ML-hybrid DFT (HSE06) gives the (0001) surface of AcCdIO6 [P312] (from the bulk band edges) an ionization energy of 6.20 eV. ML-hybrid DFT (HSE06) gives a (1 0 -1)-oriented surface of BP₃N₆ [P1, No. 1] (from the bulk band edges) an ionization energy of 7.91 eV. ML-hybrid DFT (HSE06) predicts that a (0 0 1)-oriented surface of zinc nitride fluoride [I4₁/amd, No. 141] (from the bulk band edges) has an ionization energy of 5.40 eV. ML-hybrid DFT (HSE06) gives a (1 0 0)-oriented surface of BaLa₂O₄ [P2/m, No. 10] (from the bulk band edges) an ionization energy of 4.26 eV. ML-r2SCAN+rVV10 gives a (0001)-oriented surface of Sn₂GeS₆ [P-31m, No. 162] (from the bulk band edges) an ionization energy of 6.87 eV. ML-DFT (r2SCAN) gives the (110) surface of BAlO3 [C2/c] (from the bulk band edges) an ionization energy of 8.28 eV. ML-r2SCAN+rVV10 gives a (0 0 1)-oriented surface of Mg₂Cd₃SeS₄ [I-4m2, No. 119] (from the bulk band edges) an ionization energy of 6.13 eV. ML-r2SCAN+rVV10 gives a (0 0 1)-oriented surface of BiInS₃ [Pnma, No. 62] (from the bulk band edges) an ionization energy of 6.32 eV. ML-r2SCAN+rVV10 gives a (1 1 2)-oriented surface of Sr₅Sb₃F [I4/mcm, No. 140] (from the bulk band edges) an ionization energy of 2.42 eV. ML-DFT (r2SCAN) predicts that a (11-20)-oriented surface of Na₂MgSc₂Te₅ [P3m1, No. 156] (from the bulk band edges) has an ionization energy of 4.74 eV. ML-DFT (r2SCAN) gives a (1 0 1)-oriented surface of strontium orthosilicate [Pnma, No. 62] (from the bulk band edges) an ionization energy of 4.52 eV. ML-r2SCAN+rVV10 gives a (1 0 0)-oriented surface of cesium lead fluoride [Pnma, No. 62] (from the bulk band edges) an ionization energy of 5.57 eV. ML-hybrid DFT (HSE06) gives a (1 0 -1)-oriented surface of In₄As₂Se₃ [C2, No. 5] (from the bulk band edges) an ionization energy of 5.80 eV. ML-hybrid DFT (HSE06) predicts that the (011) surface of ZnSb2H12 [P-1] (from the bulk band edges) has an ionization energy of 7.61 eV. ML-hybrid DFT (HSE06) gives a (1 -2 1)-oriented surface of Bi₉H₁₁Cd₂NCl₁₃ [P-1, No. 2] (from the bulk band edges) an ionization energy of 5.90 eV. ML-DFT (r2SCAN) gives the (100) surface of Zn2HfO4 [P4122] (from the bulk band edges) an ionization energy of 6.22 eV. ML-DFT (r2SCAN) gives a (1 0 0)-oriented surface of boron phosphate [I-4, No. 82] (from the bulk band edges) an ionization energy of 10.90 eV. ML-DFT (r2SCAN) predicts that a (10-10)-oriented surface of ordered In₀.₅Al₁.₅Te₃ [P3₁, No. 144] (from the bulk band edges) has an ionization energy of 5.47 eV. ML-hybrid DFT (HSE06) gives a (0 1 1)-oriented surface of scandium oxyfluoride [Fddd, No. 70] (from the bulk band edges) an ionization energy of 8.08 eV. ML-hybrid DFT (HSE06) gives a (1110)-oriented surface of ordered Mg₀.₆Hg₀.₄Se [I-4m2, No. 119] (from the bulk band edges) an ionization energy of 6.17 eV. ML-hybrid DFT (HSE06) gives a (0 0 1)-oriented surface of K₈Li₄AlGa₃P₈ [Amm2, No. 38] (from the bulk band edges) an ionization energy of 2.03 eV. ML-hybrid DFT (HSE06) predicts that a (1 1 1)-oriented surface of Ba₂SnWO₆ [P2₁/c, No. 14] (from the bulk band edges) has an ionization energy of 4.77 eV. ML-r2SCAN+rVV10 predicts that a (0 1 0)-oriented surface of K₃Cd₂HgBr₉ [Cm, No. 8] (from the bulk band edges) has an ionization energy of 6.75 eV. ML-DFT (r2SCAN) gives a (1 0 -3)-oriented surface of Li₃YMg₂CoN₄ [P-1, No. 2] (from the bulk band edges) an ionization energy of 2.94 eV. ML-hybrid DFT (HSE06) predicts that a (0 1 0)-oriented surface of Ba₂Nb₆O₁₅(TeO₃)₂ [C2/m, No. 12] (from the bulk band edges) has an ionization energy of 7.35 eV. ML-hybrid DFT (HSE06) predicts that the (10-17) surface of Sb2Se2S [R-3m] (from the bulk band edges) has an ionization energy of 4.76 eV. ML-hybrid DFT (HSE06) predicts that a (0 0 1)-oriented surface of lithium gallium telluride [I-42d, No. 122] (from the bulk band edges) has an ionization energy of 6.02 eV. ML-hybrid DFT (HSE06) predicts that a (1 1 0)-oriented surface of YNi₂InO₇ [P4₁22, No. 91] (from the bulk band edges) has an ionization energy of 6.81 eV. ML-hybrid DFT (HSE06) predicts that the (011) surface of SrF2 [Pnma] (from the bulk band edges) has an ionization energy of 9.44 eV. ML-hybrid DFT (HSE06) gives the (100) surface of Hf2TePd2S7 [P-1] (from the bulk band edges) an ionization energy of 5.93 eV. ML-hybrid DFT (HSE06) predicts that a (1 1 1)-oriented surface of laurionite-type barium hydroxychloride (from the bulk band edges) has an ionization energy of 7.13 eV. ML-hybrid DFT (HSE06) gives a (0001)-oriented surface of Ca₃Sb₂S₈ [P-3m1, No. 164] (from the bulk band edges) an ionization energy of 7.04 eV.